Estimated by a model fitted to DFT

| Formula | Symmetry | Case | Functional | Binding energy (positive if they attract) (Ca_Sn(-1) + H_i(+1) → Ca_Sn–H_i(0)) [eV] |
|---|---|---|---|---|
| rutile SnO₂ | P4₂/mnm, #136 | complex formed by interstitial H and Sn-site Ca | surrogate HSE06 | 1.13 |